Surrogate-model predictions

Compound; Functional; Remark; W_sep [J/m2]
hexagonal ZnO(11-20) on a rhombohedral MnTiO3(01-12) substrate; ML-predicted r²SCAN+rVV10; -; 2.32
orthorhombic Co2Si(001) on a tetragonal VNi3(001) substrate; ML-predicted r²SCAN+rVV10; -; 5.18
trigonal AlAsO4(01-12) on a cubic CaO(100) substrate; ML-predicted r²SCAN+rVV10; -; 1.3
R-3m SrCN2(01-12) on Fm-3m RbF(100); ML-predicted r²SCAN+rVV10; -; 0.47
cubic PbSe(111) on a cubic Ar(110) substrate; ML-predicted r²SCAN+rVV10; -; 0.14
tetragonal Sn(101) on a cubic ScPd3(110) substrate; ML-predicted r²SCAN+rVV10; -; 3.02
LaPO4(001) with a Rh(001) overlayer; ML-predicted r²SCAN+rVV10; this method failed a lab check: a work of adhesion's change between two substrates; 1.02
P6422 TaSi2(10-11) on C2/m BiSe2(10-1); ML-predicted r²SCAN+rVV10; this method failed a lab check: work of separation; 1.81
cubic ZrW2(110) on an orthorhombic La3TaO7(001) substrate; ML-predicted r²SCAN+rVV10; this method failed a lab check: work of separation; 2.3
cubic Nb(100) on a cubic Mo(100) substrate; ML-predicted r²SCAN+rVV10; -; 5.33
La(111) on TiO2-ended BaTiO3(001) (cubic perovskite structure); ML-predicted r²SCAN+rVV10; this method failed a lab check: a work of adhesion's change between two substrates; 2.88
Hf(0001) on TaN-ended Ta2N(11−21) (ε-Fe2N structure); ML-predicted r²SCAN+rVV10; this method has passed no lab check, and failed one on pairs that react; 4.55
Fm-3m TaN(100) on P6/mmm YCo5(11-21); ML-predicted r²SCAN+rVV10; -; 3.25
Cmcm Sr2Ta2O7(010) on Cmcm DyCl3(010); ML-predicted r²SCAN+rVV10; -; 0.33
Cmcm TiSi2(010) on R-3m RbSmS2(11-20); ML-predicted r²SCAN+rVV10; this method failed a lab check: work of separation; 1.37
rhombohedral MgTiO3(0001) on a SiO2(101) [I-42d] substrate; ML-predicted r²SCAN+rVV10; -; 1.23
hexagonal Hf(0001) on a rhombohedral LaCuO3(01-12) substrate; ML-predicted r²SCAN+rVV10; -; 8.95
Fd-3m HfMo2(100) on I-42d AgGaS2(101); ML-predicted r²SCAN+rVV10; this method failed a lab check: work of separation; 2.88
HfC(110) with a Sc(0001) overlayer; ML-predicted r²SCAN+rVV10; this method has passed no lab check, and failed one on pairs that react; 4.59
tetragonal TaAs(103) on a cubic SrTe(100) substrate; ML-predicted r²SCAN+rVV10; this method failed a lab check: work of separation; 0.46
orthorhombic ZnO2H2(001) on a rhombohedral SrCN2(11-20) substrate; ML-predicted r²SCAN+rVV10; -; 1.06
Pm-3m CoGa(111) on P4/nmm HfSiS(001); ML-predicted r²SCAN+rVV10; -; 1.82
tetragonal Ca2ZnN2(001) on a tetragonal AgLaOS(001) substrate; ML-predicted r²SCAN+rVV10; -; 1.36
Pm-3n Mo3Ga(110) on Pnma Ca2SiO4(100); ML-predicted r²SCAN+rVV10; this method failed a lab check: work of separation; 1.85